# ML estimates for possibly hypothetical materials

ML-HSE06 + SOC gives the interface of InAlAs (In content 43.75%) with InGaP (In content 81.25%), strained to AlAs0.6875P0.3125 (001) (remark: this method failed a lab check) a VBO (In0.4375Al0.5625As relative to In0.8125Ga0.1875P) of 0.22 eV.
ML-r2SCAN+rVV10 predicts that monolayer HfSe2/Os(10-10) has an unrelaxed W_sep of 1.38 J m-2.